# Machine-learning estimates for possibly hypothetical materials

When C and P on each other's sites in Al5C3P (P63mc) (charge: 0) is calculated with ML-r²SCAN, the swap energy ΔE_swap for two nearby atoms is 1.0 eV.

We ran ML-r²SCAN on the Ni_Pb–Pb_Ni double antisite in NiPb2 (I4/mcm, No. 140) (charge: 0) and found that its swap energy ΔE_swap for two nearby atoms is 1.9 eV.

When the Ge_Mg–Mg_Ge double antisite in Mg3GePo4 (Pm-3m, No. 221) (charge: 0) is calculated with ML-r²SCAN, the swap energy ΔE_swap for two nearby atoms is 0.3 eV.

We ran ML-r2SCAN+rVV10 on the Cu_Ge–Ge_Cu double antisite in Cu2GeS3 (Cmc2_1, No. 36) (charge: 0) and found that its swap energy ΔE_swap for two nearby atoms is 1.9 eV.

We ran ML-r²SCAN on Mo and V on each other's sites in VMoGaC (Cm) (charge: 0) and found that its swap energy ΔE_swap for two nearby atoms is 0.0 eV.

We ran ML-r²SCAN on the Zr_N–N_Zr double antisite in Ti2ZrN (P4/mmm, No. 123) (charge: 0) and found that its swap energy ΔE_swap for two nearby atoms is 6.6 eV.

When Pt and Ca on each other's sites in Ca3CoP3Pt6 (C2/m) (charge: 0) is calculated with ML-r²SCAN, the swap energy ΔE_swap for two nearby atoms is 3.0 eV.

When the C_Al–Al_C double antisite in antiperovskite Tb3AlC (charge: 0) is calculated with ML-r²SCAN, the swap energy ΔE_swap for two nearby atoms is 4.5 eV.

We ran ML-r2SCAN+rVV10 on the As–Nd antisite pair in Nd₃AsSe₃ (#214) (charge: 0) and found that its swap energy ΔE_swap for two nearby atoms is 5.9 eV.

When the Ca_Fe–Fe_Ca double antisite in Ca2Fe2S5 (Pnma, No. 62) (charge: 0) is calculated with ML-r2SCAN+U, the swap energy ΔE_swap for two nearby atoms is 1.9 eV.

When the As_Ga–Ga_As double antisite in Ga4AsSb3 (P-43m, No. 215) (charge: 0) is calculated with ML-r²SCAN, the swap energy ΔE_swap for two nearby atoms is 2.5 eV.

When the Zn_Cu–Cu_Zn double antisite in Cu5Zn8 (I-43m, No. 217) (charge: 0) is calculated with ML-r²SCAN, the swap energy ΔE_swap for two nearby atoms is 0.3 eV.